Formula, Space group, Theory, Im ε_inter at ħω = 1 eV
Zr2Pd3, Cmcm, ML-r2SCAN meta-GGA, 29
tetragonal Sr2Cu3MgSb4, P-4m2, ML-r2SCAN meta-GGA, 4.5
cubic Co2ZnIn, Fm-3m, ML-r2SCAN meta-GGA, 31
monoclinic Sr5Ge6As4Pt17, P2/m, ML-r2SCAN meta-GGA, 32
tetragonal Mn2Al5V10Ni4Rh, P4/mmm, ML-r2SCAN meta-GGA, 37
Au3Al, I4/mmm, ML-r2SCAN meta-GGA, 28
hexagonal ScAlGa, P63/mmc, ML-r2SCAN meta-GGA, 27
tetragonal SrPdClGe2, I-4m2, ML-r2SCAN meta-GGA, 14